Approximate values from a learned model for real and hypothetical materials

With ML-DFT (r2SCAN), we obtain for AlTa on an a-ZrO2 substrate (remark: a learned potential made the glass; this method failed a lab check) an effective work function of 3.73 eV.

With ML-DFT (r2SCAN), we obtain for Y3Zr on an a-ZrO2 substrate, with 7 interfacial O atoms per nm² (remark: a learned potential made the glass; this method failed a lab check) an effective work function of 3.51 eV.

With ML-DFT (r2SCAN), we obtain for largely disordered NiTl on amorphous ZrO2 (remark: a learned potential made the glass; this method failed a lab check) an effective work function of 3.97 eV.

With ML-DFT (r2SCAN), we obtain for crystalline MgNi on an a-ZrO2 substrate (remark: a learned potential made the glass; this method failed a lab check) an effective work function of 3.63 eV.

Calculations on crystalline Au3V on an a-HfO2 substrate with ML-DFT (r2SCAN) (remark: a learned potential made the glass; this method failed a lab check) yield an effective work function of 4.55 eV.

With ML-DFT (r2SCAN), we obtain for largely disordered YBe on an a-ZrO2 substrate, with 2 interfacial O atoms per nm² (remark: a learned potential made the glass; this method failed a lab check) an effective work function of 3.48 eV.

Calculations on crystalline Y3NiC4 on an a-ZrO2 substrate, with 2 interfacial O atoms per nm² with ML-DFT (r2SCAN) (remark: a learned potential made the glass; this method failed a lab check) yield an effective work function of 3.52 eV.

With ML-DFT (r2SCAN), we obtain for Pt3Zn on an a-ZrO2 substrate (remark: a learned potential made the glass; this method failed a lab check) an effective work function of 4.81 eV.

With ML-DFT (r2SCAN), we obtain for crystalline Mo3VN4 on an a-ZrO2 substrate (remark: a learned potential made the glass; this method failed a lab check) an effective work function of 3.85 eV.

With ML-DFT (r2SCAN), we obtain for CoRh on an a-HfO2 substrate (remark: a learned potential made the glass; this method failed a lab check) an effective work function of 4.63 eV.

Calculations on Cr3Ni on amorphous HfO2 with ML-DFT (r2SCAN) (remark: a learned potential made the glass; this method failed a lab check) yield an effective work function of 4.03 eV.

With ML-DFT (r2SCAN), we obtain for largely disordered PtZr on an a-HfO2 substrate, with 7 interfacial O atoms per nm² (remark: a learned potential made the glass; this method failed a lab check) an effective work function of 3.97 eV.

With ML-DFT (r2SCAN), we obtain for crystalline Nb3Mo on an a-HfSiO4 substrate, with 2 interfacial O atoms per nm² (remark: a learned potential made the glass; this method failed a lab check) an effective work function of 4.15 eV.

Calculations on LaSr on amorphous ZrO2 with 4.5 O/nm² between them with ML-DFT (r2SCAN) (remark: a learned potential made the glass; this method failed a lab check) yield an effective work function of 3.49 eV.

Calculations on crystalline Pd3V on an a-SiO2 substrate with ML-DFT (r2SCAN) (remark: a learned potential made the glass; this method failed a lab check) yield an effective work function of 4.61 eV.

Calculations on largely disordered PbTi on amorphous SiO2 with ML-DFT (r2SCAN) (remark: a learned potential made the glass; this method failed a lab check) yield an effective work function of 3.95 eV.

With ML-DFT (r2SCAN), we obtain for Rh3Ag on an a-ZrO2 substrate (remark: a learned potential made the glass; this method failed a lab check) an effective work function of 4.44 eV.

Calculations on crystalline Nb3HfN4 on an a-HfSiO4 substrate, with 4.5 interfacial O atoms per nm² with ML-DFT (r2SCAN) (remark: a learned potential made the glass; this method failed a lab check) yield an effective work function of 5.10 eV.

Calculations on crystalline MoN on an a-SiO2 substrate with ML-DFT (r2SCAN) (remark: a learned potential made the glass; this method failed a lab check) yield an effective work function of 4.04 eV.

With ML-DFT (r2SCAN), we obtain for crystalline Ta3W on an a-HfO2 substrate, with 2 interfacial O atoms per nm² (remark: a learned potential made the glass; this method failed a lab check) an effective work function of 3.82 eV.

Calculations on Y3Au on an a-HfO2 substrate with ML-DFT (r2SCAN) (remark: a learned potential made the glass; this method failed a lab check) yield an effective work function of 3.28 eV.

With ML-DFT (r2SCAN), we obtain for AuPb on amorphous SiO2 (remark: a learned potential made the glass; this method failed a lab check) an effective work function of 3.85 eV.

With ML-DFT (r2SCAN), we obtain for largely disordered IrLu on an a-ZrO2 substrate (remark: a learned potential made the glass; this method failed a lab check) an effective work function of 3.59 eV.

With ML-DFT (r2SCAN), we obtain for crystalline Hf3TaN4 on amorphous HfSiO4 (remark: a learned potential made the glass; this method failed a lab check) an effective work function of 4.91 eV.

With ML-DFT (r2SCAN), we obtain for Hf3Pd on amorphous SiO2 (remark: a learned potential made the glass; this method failed a lab check) an effective work function of 3.78 eV.

Calculations on Ir3Ta on amorphous ZrO2 with ML-DFT (r2SCAN) (remark: a learned potential made the glass; this method failed a lab check) yield an effective work function of 4.51 eV.

With ML-DFT (r2SCAN), we obtain for crystalline AuMo on an a-HfO2 substrate (remark: a learned potential made the glass; this method failed a lab check) an effective work function of 4.38 eV.

Calculations on AgTi on an a-SiO2 substrate with ML-DFT (r2SCAN) (remark: a learned potential made the glass; this method failed a lab check) yield an effective work function of 3.86 eV.

With ML-DFT (r2SCAN), we obtain for largely disordered La on an a-ZrO2 substrate (remark: a learned potential made the glass; this method failed a lab check) an effective work function of 3.56 eV.

With ML-DFT (r2SCAN), we obtain for crystalline RuC on an a-Al2O3 substrate, with 4.5 interfacial O atoms per nm² (remark: a learned potential made the glass; this method failed a lab check) an effective work function of 4.78 eV.

Calculations on crystalline W3Ta on an a-HfO2 substrate, with 4.5 interfacial O atoms per nm² with ML-DFT (r2SCAN) (remark: a learned potential made the glass; this method failed a lab check) yield an effective work function of 4.04 eV.

With ML-DFT (r2SCAN), we obtain for SrV on an a-SiO2 substrate (remark: a learned potential made the glass; this method failed a lab check) an effective work function of 2.88 eV.